Surrogate-model predictions

Hf0.5Zr0.5O2 in hafnia's polar orthorhombic form, with Hf and Zr in alternate (001) planes, Na atom occupying a Hf site beside substitutional Be on the Hf sublattice
functional: estimated HSE06
binding energy of the complex formed via Be_Hf(-1) + Na_Hf(-1) → Be_Hf–Na_Hf(-2): 1.42 eV

monoclinic ZrO2 (P21/c), substitutional Nb on the Zr site paired with a single P atom replacing Zr at nearest-neighbour distance
functional: surrogate HSE06
remark: shallow levels aren't counted
transition level above valence band (+3/+2): 0.23 eV

hexagonal La2O3, substitutional carbon on the oxygen sublattice paired with a fluorine atom occupying an oxygen site
functional: estimated HSE06
binding energy for C_O(-1) + F_O(+1) → C_O–F_O(0): 0.15 eV

Sc2O3, Pt atom at an interstitial site in the 0 charge state, bixbyite
functional: ML-r2SCAN
long-range migration barrier: 1.49 eV